Estimated by a model fitted to DFT

HfO2 in Pca21, Ta_Hf-Ti_Hf complex | ML-estimated HSE06 | defect-pair binding energy for Ta_Hf(+1) + Ti_Hf(-1) → Ta_Hf–Ti_Hf(0): 0.32 eV
4H-SiC, Cl-on-C substitution immediately neighbouring one Sr atom in place of a host Si atom | estimated HSE06 | binding energy (attraction positive) for Cl_C(+1) + Sr_Si(-2) → Cl_C–Sr_Si(-1): 2.41 eV